Estimates for ideal, clean interfaces

- I4/mmm Ca4P2O(001) on a Fm-3m SnTe(100) substrate: estimated r2SCAN+rVV10 separation work 1 J/m²
- P2/c ScTaO4(010) on a P4/nmm BaHCl(001) substrate: estimated r2SCAN+rVV10 separation work 0.4 J/m²
- P-6m2 WC(10-11) on an I4/mmm SrGa4(101) substrate: estimated r2SCAN+rVV10 separation work 2.9 J/m²
- I4/mmm Y2BiO2(103) on Cmcm ScGe(010): estimated r2SCAN+rVV10 separation work 1.4 J/m²
- Ti(0001) on BaWO4(101) (scheelite structure): estimated r2SCAN+rVV10 (remark: this method failed a lab check: a work of adhesion's change between two substrates) ideal work of separation (W_sep) 1 J/m²
- P63/mmc Os(0001) on a R-3m B13C2(0001) substrate: estimated r2SCAN+rVV10 separation work 5.4 J/m²
- P213 RhSi(100) on a C2/m CoGe(100) substrate: estimated r2SCAN+rVV10 separation work 2.8 J/m²
- Fm-3m Li2S(110) on I-42d AgAlS2(101): estimated r2SCAN+rVV10 separation work 0.6 J/m²
- Cmcm TaB(010) on a R-3m AgInO2(11-20) substrate: estimated r2SCAN+rVV10 (remark: this method failed a lab check: work of separation) separation work 3.6 J/m²
- P63/mmc Ti(10-11) on a Fm-3m PbS(111) substrate: estimated r2SCAN+rVV10 (remark: this method failed a lab check: work of separation) separation work 2.8 J/m²
- I41md TaP(001) on a Fm-3m SrTe(100) substrate: estimated r2SCAN+rVV10 (remark: this method failed a lab check: work of separation) separation work 1.5 J/m²
- Pm-3m AuZn(111) on a R-3m Al4C3(0001) substrate: estimated r2SCAN+rVV10 (remark: this method failed a lab check: work of separation) separation work 1.3 J/m²
- Pnma MgB4(101) on a P213 FeSi(100) substrate: estimated r2SCAN+rVV10 separation work 3.1 J/m²
- Cmcm TaB(111) on a C2/m NbSb2(20-1) substrate: estimated r2SCAN+rVV10 separation work 2.3 J/m²
- Fd-3m NdMg2(111) on a Fm-3m Tl2PtCl6(111) substrate: estimated r2SCAN+rVV10 (remark: this method failed a lab check: work of separation) separation work 2.2 J/m²
- R-3m LiPb(10-11) on a P63/mmc NiSb(0001) substrate: estimated r2SCAN+rVV10 separation work 2.3 J/m²